Estimates, from a fitted model

For each compound: ML-estimated band gap [eV]; ML-estimated bulk modulus [GPa]
cesium gadolinium telluride Cs₉GdTe₆ | 2.57 12.7
ordered K₁.₅Na₀.₅O | 3.21 35.1
rubidium iron bismuth telluride RbFe₂BiTe₅ | 0.21 21.2
H8C9S3Br2 | 2.89 9.1
Sc₅Li₂Si₃Ag₃S₁₆ | 2.33 63
In0.76Ga0.24P | 1.65 72
aluminum iron bismuth sulfide AlFe₄BiS₉ | 0.49 61
In₀.₇O₃Y₁.₃ | 4.21 154
Rb2Sb12Pt3S13Se9 | 1.21 28.9
Ca1.7Ba0.3As2O7 | 4.92 80
Zn0.4Cd0.6Ir2S4 | 1.34 124
Pb0.77Te0.23Se | 0.40 41.6
Ca2Nb1.84Ta0.16O7 | 3.89 127
MgP₂Sn | 1.92 63
N₂FeS₂(H₂O)₂ | 2.65 18.6
Rb₁₂YbBiBr₁₀O₁₀ | 2.34 16.3
cesium tin selenide CsSnSe₃ | 1.84 13.2
lutetium niobium iron telluride LuNbFeTe₅ | 0.27 38.2
zinc gallium copper oxide Zn₀.₀₅GaCu₀.₉₅O₂ | 2.58 184
Na2TiFe4Se4O16 | 2.39 58
lithium cobalt bismuth oxide LiCo₂BiO₅ | 1.08 113
cesium lithium ruthenium oxide Cs₀.₃₆Li₀.₆₄Ru₄O₈ | 0.19 172
Cr₀.₉₅Ti₀.₀₅SeBr | 1.19 20.7
zinc cadmium phosphide Zn₀.₅₅Cd₂.₄₅P₂ | 0.81 65